Machine-learning estimates, not calculations

When tetragonal MoSi₂ (001)/CuAu-type NbIr (101) is calculated with ML-estimated r2SCAN+rVV10, the W_sep is 4.2 J m-2. We ran ML-estimated r2SCAN+rVV10 on wurtzite-stannite Cu₂HgSiSe₄ (010)/tetragonal TlInSe₂ (100) and found that its W_sep is 0.3 J m-2. When trigonal Ta₂C (01-11)/delafossite PtCoO₂ (01-12) is calculated with ML-estimated r2SCAN+rVV10, the W_sep is 3.3 J m-2. When cubic Pd₃Sn (111)/bct In (101) is calculated with ML-estimated r2SCAN+rVV10, the W_sep is 2.2 J m-2. We ran ML-estimated r2SCAN+rVV10 on TiSi₂ (021) (Cmcm)/cubic ScB₁₂ (110) and found that its W_sep is 2.9 J m-2. When rhombohedral As (0001)/cubic TlBr (100) is calculated with ML-estimated r2SCAN+rVV10 (remark: this method failed a lab check: work of separation), the W_sep is 0.2 J m-2. When the La (111)/Ta-terminated tungsten carbide-structured TaN (10−12) interface is calculated with ML-estimated r2SCAN+rVV10 (remark: this method has passed no lab check, and failed one on pairs that react), the W_sep is 2.7 J m-2. When tetragonal CuAlSe₂ (101)/cubic ThO₂ (111) is calculated with ML-estimated r2SCAN+rVV10, the W_sep is 0.7 J m-2.